Machine-learning estimates for possibly hypothetical materials (not first-principles results)

La8Tl3SbPd8 (Amm2)
functional: ML-r²SCAN
single-crystal elastic constant C13: 59 GPa

BaMg2Ga2Cu6 (P-62m)
functional: ML-r²SCAN
single-crystal elastic constant C13: 42 GPa